According to ML-r2SCAN+rVV10, Cs<sub>2</sub>CdGeTe<sub>7</sub>Se<sub>3</sub> [#1] has a hole mass of 1.71 m_e. At the ML-DFT-r2SCAN level, NaPr<sub>2</sub>Y<sub>2</sub>OsW<sub>2</sub>O<sub>15</sub> [#14] (remark: without LO-TO splitting) shows a top optical phonon of 847 cm-1. According to ML-GW (G0W0@HSE06), MoRhP [#62] has a predicted band gap of 0.05 eV. According to ML-DFT-HSE06, Na<sub>2</sub>MgSbF<sub>7</sub> [#2] has a predicted band gap of 5.79 eV. At the ML-DFT-r2SCAN level, AgRhTe<sub>4</sub>(111) surface [#63] shows a work function of 4.84 eV. According to ML-r2SCAN+rVV10 with HSE06 band edges, half-Heusler LiZnN(100) deposited on hexagonal GaS(0001) has a valence offset (film less substrate) of 1.68 eV. At the ML-r2SCAN and r2SCAN+rVV10 level, CsGeF<sub>6</sub> [#13] shows an electronic permittivity of 2.06. At the ML-DFT-HSE06 level, an Al-on-C antisite in Al<sub>6</sub>Mo<sub>2</sub>C<sub>3</sub>O<sub>21</sub> [#111] (remark: further charges may be stable) shows a transition level above valence band (0/-1) of 1.42 eV.